Output of a DFT surrogate (not first-principles results).

We ran ML-PBEsol+SOC on La5Sb3As [P6_3/mcm, hexagonal] and found that its resistivity ρ at 300 K is 115 μΩ-cm.